Estimates, from a fitted model

ML-estimated bulk modulus [GPa]
Ca2C, 51
Ti0.836Nb0.228Al0.8986In0.0374 (No. 123), 117
OsK2Se4, 16.8